Crystal, Space group, Method, Remark, Result
Fm-3m Au(111) on Fm-3m CaF2(110), -, ML-r²SCAN+rVV10, -, interface dipole barrier 0.87 eV
trigonal CaLaAu₂Cr₂, "P3̄m1, no. 164", ML-r2SCAN, -, mean atomic volume 22.6 Å³ per atom
monoclinic RbLa₂AgW₄O₁₆, "C2/m, no. 12", ML-r²SCAN shifted to the HSE06 gap, -, Δn (long-wavelength limit) 0.069
tetragonal Zr₂RuRh₅B, "I4mm, no. 107", ML-r2SCAN, -, calculated density 10.3 g/cm^3
orthorhombic KGe₃As₃, "Pmc2₁, no. 26", ML-r²SCAN+rVV10, -, m*_DOS (electrons) 0.60 m₀
monoclinic Tl₃TiBr₆, "P2₁/c, no. 14", ML-r²SCAN+U+rVV10 shifted to the HSE06 gap, -, birefringence Δn at 589 nm 0.034
orthorhombic LiCeGdS₄, "Imma, no. 74", ML-r²SCAN+rVV10, -, energy offset between the first and second valence bands 0.017 eV
orthorhombic Zn₁₆Co₈Pd₃Pt₆, "Immm, no. 71", ML-r2SCAN, -, volume-normalized absorption cross section of a small nanosphere in water (700–1350 nm) 4.68 μm²/μm³
rhombohedral Sr₆Y₂Zn₃Ge₄PdPt₉, "R3̄m, no. 166", ML-r2SCAN, -, interband imaginary permittivity ε″ at 1 eV 27.5
rhombohedral Ni₃C(101̄4) covered by tetragonal IrO₂(100), -, ML-r²SCAN+rVV10, -, ΔΦ (film relative to the substrate) 1.73 eV
cubic Ta₂VRe, "F4̄3m, no. 216", ML-r2SCAN, -, cohesive energy E_c 7.29 eV atom⁻¹
GdLiO3, Pnma, ML-r²SCAN+SOC, -, k-linear spin-splitting coefficient of the valence band 0.0000 eV Å
tetragonal NaAgPb₂Br₆, "I4/mmm, no. 139", ML-r²SCAN+SOC, -, valence-band spin splitting 0.00 meV
monoclinic Ca₄ReGe₄, "C2/c, no. 15", ML-r2SCAN, "probably metallic, and in good metals electrons carry most of the heat", κ_min 0.683 W/m-K
SrAl2Y3, P4/mmm, ML-r2SCAN, -, B 42 GPa
monoclinic TlBiP₂Se₆, "P2₁/c, no. 14", ML-r²SCAN+rVV10 shifted to the HSE06 gap, -, birefringence Δn at 589 nm 0.26